Calculated results with some random noise added

compound; symmetry; case; functional; result
monoclinic HfO₂; -; copper–yttrium defect pair (Cuᵢ–Y(Hf)); approximate HSE06; donor level (+1/0) above E_v 2.16 eV
diamond cubic Si; -; oxygen–nitrogen defect pair (Oᵢ–N(Si)); approximate HSE06; acceptor level (0/-1) above E_v 0.51 eV
4H-SiC; P6₃mc, hexagonal; silicon–magnesium defect pair (Si(C)–Mg(Si)); approximate HSE06; acceptor level (0/-1) above E_v 1.62 eV